Formula, Space group, System, Method, Result
ScYCa2, "P4mm, No. 99", -, ML-r²SCAN, solar absorptance αs (opaque) 37 %
ZrErF7, "P21/c, No. 14", for T = 300 K, ML-r²SCAN, lattice thermal conductivity κL for 100 nm grains 1.7 W/(m·K)